Throughout this document, values are a machine-learned model's estimates of what the named functional would produce, not calculations or measurements. Some random noise has been added.

For the complex binding energy (neutral defects, positive means attraction) of a complex of F in an interstitial position and Ga at a substitutional site in diamond-cubic germanium, ML-hybrid DFT (HSE06) yields 0.9 eV.
The ML-hybrid DFT (HSE06) number for the association energy for neutral pair from neutral constituents (positive = bound) of the C_i–N_i pair in diamond cubic silicon (Fd-3m) is 2.7 eV.
For the interstitial detachment energy (cost of moving the added interstitial far from the cluster, all species neutral) of the complex formed when the Ta_i defect joins a dopant-vacancy complex of composition Mg2V in diamond-cubic germanium, ML-hybrid DFT (HSE06) yields 1.8 eV.
For the (Hfᵢ–Crᵢ) defect complex in diamond-cubic germanium, ML-hybrid DFT (HSE06) gives the binding energy (positive if they attract) (between neutral defects) as about 1.65 eV.
What does ML-hybrid DFT (HSE06) give for the binding energy E_b (energy cost of separating the pair) for neutral defects of Hf on Si's site next to interstitial Au in diamond cubic Si (Fd-3m)? 2.4 eV.
With the ML-hybrid DFT (HSE06) functional, the binding energy (positive if they attract) (between neutral defects) for a defect pair of an interstitial silver atom and an interstitial silver atom in silicon-I works out to about 0.86 eV.
ML-hybrid DFT (HSE06) | Ta on Si's site next to interstitial B in zinc-blende SiGe (F-43m, an ordered alloy) | binding energy of the complex (positive = bound) for neutral defects | 2.2 eV
Entry for the Mo<sub>Ge</sub>-B<sub>Ge</sub> complex in diamond-cubic Ge (Fd-3m, #227): ML-hybrid DFT (HSE06) pair binding energy (neutral defects, positive = bound) = 1.0 eV.
